- CrTi2VN4 (I-4m2): ML-PBEsol bulk modulus 308 GPa
- copper tungsten sulfide (P-42c): ML-r²SCAN+rVV10 bulk modulus 28.6 GPa
- BiNb18Sb10Te31 (P3m1): ML-r²SCAN+rVV10 bulk modulus 89 GPa
- BaSrRhGa (R3m): ML-r²SCAN+rVV10 bulk modulus 23.0 GPa
- CdGa3As3Te (P63mc): ML-r2SCAN bulk modulus 60 GPa
- Pd4Y3Ge (R3): ML-r2SCAN bulk modulus 103 GPa
- Li2SrO2 (P1): ML-r²SCAN+rVV10 bulk modulus 81 GPa
- Ba2SrIn3Pd2Rh (R3m): ML-r²SCAN+rVV10 bulk modulus 40.6 GPa